Surrogate-model predictions

monoclinic HfO₂, Cu-Mg pair (Cu_Hf–Mg_Hf) by ML-estimated HSE06 hybrid DFT (remark: shallow levels aren't counted) → trap level E_t − E_v (-1/0) 0.89 eV